Estimates for ideal, clean interfaces

Fm-3m LaSe(100) on Pm-3n W(100) was studied in ML-r2SCAN+rVV10, where its work of separation equals 2.25 J/m².
Within ML-r2SCAN+rVV10, FeNi3(111)/FeNi(100) is found to have a work of separation of 4.33 J/m².
Within ML-r2SCAN+rVV10, Al(100)/TiTe2(0001) is found to have a work of separation of 0.55 J/m².
MoB2(10-14)/MgSe(100) was studied in ML-r2SCAN+rVV10 (remark: this method failed a lab check: work of separation), where its work of separation equals 0.9 J/m².
Within ML-r2SCAN+rVV10, MoSi2(001)/Mo2GaC(10-10) is found to have a work of separation of 2.81 J/m².
RuB2(100)/Ag3Sn(001) was studied in ML-r2SCAN+rVV10, where its work of separation equals 2.37 J/m².
Nb2Se(001)/RbSmO2(10-11) was studied in ML-r2SCAN+rVV10 (remark: this method failed a lab check: work of separation), where its work of separation equals 0.77 J/m².
Within ML-r2SCAN+rVV10, Pnma Ca2Sn(100) on P-421m BaS3(001) is found to have a work of separation of 1.52 J/m².
Pd7Se2(10-1)/LaRu2(100) was studied in ML-r2SCAN+rVV10, where its work of separation equals 3.5 J/m².
Nb3Se4(10-10)/SrBiO3(010) was studied in ML-r2SCAN+rVV10 (remark: this method failed a lab check: work of separation), where its work of separation equals 2.37 J/m².
Ge(111)/4H SiC(0001)A was studied in ML-r2SCAN+rVV10, where its work of separation equals 2.99 J/m².
Within ML-r2SCAN+rVV10, PdGa(100)/monoclinic HfZrO4(001) [ferroelectric hafnia (100)] (remark: this method failed a lab check: work of separation) is found to have a work of separation of 1.14 J/m².
RuAl(110) on Al-ended Nb2AlC(0001) (211 MAX structure) was studied in ML-r2SCAN+rVV10 (remark: this method has passed no lab check, and failed one on pairs that react), where its work of separation equals 4.25 J/m².
Within ML-r2SCAN+rVV10, Co2FeGa(111)/ScSb(100) is found to have a work of separation of 2.57 J/m².
Ir2P(100)/CuBSe2(101) was studied in ML-r2SCAN+rVV10 (remark: this method failed a lab check: work of separation), where its work of separation equals 2.16 J/m².
Within ML-r2SCAN+rVV10, NbGa3(112)/ScAl3(110) is found to have a work of separation of 2.46 J/m².
Within ML-r2SCAN+rVV10, P4/mmm Ba2Nb5O9(001) on P42/mnm V8N(100) is found to have a work of separation of 2.7 J/m².
Within ML-r2SCAN+rVV10, ThRh3(110)/cubic SrZrO3(100) (remark: this method failed a lab check: work of separation) is found to have a work of separation of 2.07 J/m².
Cmcm LaRh(010) on Pm-3m BaSnO3(110) was studied in ML-r2SCAN+rVV10 (remark: this method failed a lab check: work of separation), where its work of separation equals 1.85 J/m².
Within ML-r2SCAN+rVV10, AlInAs2(112) [zincblende (110)]/SrSnO3(001) is found to have a work of separation of 1.66 J/m².
Ni5Ge3(100)/Na2S(110) was studied in ML-r2SCAN+rVV10 (remark: this method failed a lab check: work of separation), where its work of separation equals 1.16 J/m².
Within ML-r2SCAN+rVV10, tetragonal MoO2(001)/tetragonal HfO2(001) (remark: this method failed a lab check: work of separation) is found to have a work of separation of 2.53 J/m².
Within ML-r2SCAN+rVV10, LaRu2(111)/ErMg(111) is found to have a work of separation of 3.04 J/m².
Y5Ge3(10-10)/ZnSe2(110) was studied in ML-r2SCAN+rVV10 (remark: this method failed a lab check: work of separation), where its work of separation equals 3.42 J/m².